{"formula": "Ba2Mg2P3", "sg": "C2/m, no. 12", "case": "(010) surface, from the bulk band edges", "xc": "ML-r2SCAN+rVV10", "ionization potential [eV]": 3.26}
{"formula": "Hf3Ru4In", "sg": "R-3m, no. 166", "case": "(01-18) surface", "xc": "ML-r2SCAN meta-GGA", "work function [eV]": 4.39}
{"formula": "Ba2CeNpO6", "sg": "Fm-3m, no. 225", "case": "(331) surface, from the bulk band edges", "xc": "ML-r2SCAN meta-GGA", "ionization potential [eV]": 2.93}
{"formula": "PbAl2Se2S2", "sg": "Cccm", "xc": "ML-r2SCAN+rVV10", "hole mass [m_e]": 0.75}
{"formula": "ZrSn2O6", "sg": "Cmmm, no. 65", "xc": "ML-r2SCAN meta-GGA", "static dielectric constant": 15.9}
{"formula": "non-crystalline Ge0.53Ta0.35Hf0.12O2.175", "xc": "ML-r2SCAN meta-GGA", "remark": "a learned potential made the glass", "static dielectric constant": 10.6}
{"formula": "YNiZn", "sg": "Pnma, no. 62", "xc": "ML-DFT (PBEsol)", "shear modulus [GPa]": 30.9}
{"formula": "AlSb/In0.9375Ga0.0625As0.5Sb0.5 heterojunction, strained to InAs (001)", "xc": "ML-HSE06 + spin-orbit coupling", "remark": "this method failed a lab check", "hole barrier from the first layer into the second [eV]": -0.28}
{"formula": "PbOI2", "sg": "P-1, no. 2", "xc": "ML-HSE06+D3", "predicted band gap [eV]": 1.86}
{"formula": "MoO_x-inserted amorphous SiO2/HfO2", "xc": "ML-r2SCAN meta-GGA", "remark": "a learned potential made the glass; this method failed a lab check; the HfO2 is largely crystalline", "threshold shift [V]": -0.245}
{"formula": "Mn8Be3ZnO20", "sg": "Cc, no. 9", "xc": "ML-PBEsol+U", "static dielectric constant": 14.9}
{"formula": "TaVF6", "sg": "R-3m, no. 166", "xc": "ML-r2SCAN+U and HSE06", "electronic permittivity": 2.30}
{"formula": "SrZnTe2", "sg": "I-42d", "case": "Zn and Sr on each other's sites, charge: 0", "xc": "ML-r2SCAN+rVV10", "energy to exchange two nearby atoms [eV]": 1.66}
{"formula": "amorphous P60Y26Ge14 oxynitride with 68% N", "xc": "ML-r2SCAN+rVV10", "remark": "a learned potential made the glass", "Young's modulus [GPa]": 132}
{"formula": "non-crystalline TiAlBMgOxNy (Ti:Al:B:Mg = 68:21:6:5, O:N = 93:7)", "xc": "ML-r2SCAN meta-GGA", "remark": "a learned potential made the glass", "static dielectric constant": 22.3}
{"formula": "Si", "sg": "I41/amd, no. 141", "case": "dilute-limit Al incorporation", "xc": "ML-r2SCAN meta-GGA", "heat of solution from its element [eV]": 0.56}